Estimated by a model fitted to DFT

monoclinic ZrO2 (space group P21/c), Na on Zr's site next to interstitial Fe | estimated HSE06 hybrid DFT | association energy (neutral pair from neutral constituents, isolated defects minus complex): 7.09 eV
low quartz (SiO2), complex of a vacancy on the Si sublattice and interstitial Cu | ML-HSE06 hybrid DFT (remark: shallow levels aren't counted) | Ec − ε(-/0): 4.34 eV
InGaZnO4 (space group P2/m, #10), complex of Ti substituting for In and W substituting for Zn, ordered mixed crystal | ML-HSE06 hybrid DFT | association energy (neutral pair from neutral constituents, isolated defects minus complex): -0.24 eV
wurtzite GaN (space group P6_3mc, #186), complex of Br substituting for N and Nb substituting for Ga | surrogate HSE06 hybrid DFT | association energy (Br_N^× + Nb_Ga^× → (Br_N-Nb_Ga)^×, isolated defects minus complex): 0.71 eV
alpha-SnO (space group P4/nmm, #129), complex of S substituting for O and Sc substituting for Sn | estimated HSE06 hybrid DFT | association energy (S_O^× + Sc_Sn^• → (S_O-Sc_Sn)^•, isolated defects minus complex): 0.15 eV
2H-MoS2, complex of Si substituting for Mo and Zr substituting for Mo | ML-estimated HSE06 hybrid DFT | association energy (neutral pair from neutral constituents, isolated defects minus complex): 0.47 eV
monoclinic HfO2, complex of Ag substituting for Hf and interstitial N | ML-estimated HSE06 hybrid DFT (remark: shallow levels aren't counted) | ε(2-/-) − Ev: 2.73 eV
corundum (Al2O3), complex of C substituting for O and interstitial Cr | estimated HSE06 hybrid DFT | association energy (C_O^•••••• + Cr_i^•• → (C_O-Cr_i)^••••••••, isolated defects minus complex): -2.66 eV